Surrogate-model predictions

At the estimated r²SCAN+rVV10 level, the hexagonal SrPd5(0001)/monoclinic TaTe2(20-1) interface shows a work of separation of 1.74 J/m².

At the estimated r²SCAN+rVV10 level, the cubic BaSnO3(100)/trigonal SrZn2As2(10-11) interface shows a work of separation of 1.57 J/m².

At the estimated r²SCAN+rVV10 level, the cubic IrAs3(110)/cubic AlSb(110) interface shows a work of separation of 1.73 J/m².

According to estimated r²SCAN+rVV10, Fm-3m HfC(100) on I4/mmm TaNi2(001) has a work of separation of 4.27 J/m².

At the estimated r²SCAN+rVV10 level, CuAu(101) in contact with TiC(001) (rock salt structure) (remark: this method has passed no lab check, and failed one on pairs that react) shows a work of separation of 1.98 J/m².

According to estimated r²SCAN+rVV10, the hexagonal Ho(0001)/W(110) (Im-3m) interface has a work of separation of 3.67 J/m².

According to estimated r²SCAN+rVV10, the cubic ThN(100)/tetragonal MoO2(001) interface has a work of separation of 3.65 J/m².

At the estimated r²SCAN+rVV10 level, the cubic AgBr(111)/monoclinic AlNbO4(001) interface shows a work of separation of 0.34 J/m².

At the estimated r²SCAN+rVV10 level, the hexagonal Re(0001)/tetragonal Hf3Si2(100) interface shows a work of separation of 4.16 J/m².

According to estimated r²SCAN+rVV10, Co(0001) in contact with ZnF2(110) (rutile structure) (remark: this method failed a lab check: a work of adhesion's change between two substrates) has a work of separation of 0.73 J/m².

According to estimated r²SCAN+rVV10, the cubic Ta(100)/orthorhombic LaBO3(101) interface (remark: this method failed a lab check: work of separation) has a work of separation of 1.42 J/m².

According to estimated r²SCAN+rVV10, the orthorhombic Zr2Se(110)/tetragonal Hf3Ge2(100) interface has a work of separation of 3.46 J/m².